Estimated by a model fitted to DFT

Formula  Symmetry  Case  Theory  Result
zinc-blende GaAs  F-43m  substitutional Mg on the Ga sublattice next to a C atom at an interstitial site  ML-estimated HSE06  E_B (neutral) 1.03 eV
litharge-type SnO  -  substitutional N on the O site as a nearest neighbour of C at a site normally held by Sn  ML-predicted HSE06  binding energy (positive if they attract) (Fermi level at mid-gap) 0.96 eV
rutile TiO2  -  one Ni atom in an interstitial position directly beside the Si_Ti substitutional defect  surrogate HSE06  binding energy (positive if they attract) (Si_Ti(0) + Ni_i(0) → Si_Ti–Ni_i(0)) 0.31 eV
B1 MgO  -  S substituting for O beside O on the Mg site  surrogate HSE06  energy released by the reaction O_Mg(-3) + S_O(0) → O_Mg–S_O(-3) 2.17 eV
β-Ga2O3  -  Cd_Ga-Ga_i complex  estimated HSE06  binding energy (positive if they attract) (Cd_Ga(-1) + Ga_i(+3) → Cd_Ga–Ga_i(+2)) 1.81 eV
bulk 2H-MoS2  -  Cl_S-Zn_Mo pair  ML-HSE06  fixed-charge binding energy (q = -2) 1.55 eV
wurtzite AlN  -  Ga on Al's site next to interstitial H  ML-predicted HSE06  binding energy evaluated at the conduction band's bottom 0.06 eV
rutile GeO2  -  complex of a Ga atom occupying an O site and an In atom occupying a Ge site  estimated HSE06  binding energy (Fermi level at the conduction band's bottom) -0.52 eV
diamond-cubic Ge  Fd-3m  tin atom occupying a germanium site paired with interstitial copper  ML-HSE06  binding energy of the neutral pair 0 eV
β-Si3N4  -  arsenic on the silicon site next to germanium substituting for silicon  ML-HSE06  defect-pair binding energy for As_Si(-1) + Ge_Si(-2) → As_Si–Ge_Si(-3) -0.51 eV
monoclinic HfO2  -  Nb on Hf's site next to interstitial Mn  surrogate HSE06  binding energy for Nb_Hf(+1) + Mn_i(+4) → Nb_Hf–Mn_i(+5) -0.66 eV
c-BN  -  Mg_B-V_N pair  ML-predicted HSE06  binding energy (positive if they attract) (Mg_B(-1) + v_N(+2) → Mg_B–v_N(+1)) 3.79 eV
rutile SnO2  -  complex of Ta substituting for Sn and a Co atom at an interstitial site  surrogate HSE06  binding energy (Fermi level at the conduction band's bottom) -0.32 eV
zinc-blende BAs  -  Br_As-C_As pair  surrogate HSE06  binding energy, neutral complex from neutral partners 2.07 eV
alpha-GaN  -  Ca-for-Ga substitution next to interstitial vanadium  ML-estimated HSE06 hybrid DFT  binding energy (positive if they attract) (Ca_Ga(-1) + vanadium_i(+1) → Ca_Ga–vanadium_i(0)) 0.93 eV
C  Fd-3m  Be_C-Zr_C pair  ML-predicted HSE06  complex binding energy, Be_C(0) + Zr_C(0) → Be_C–Zr_C(0) 4.81 eV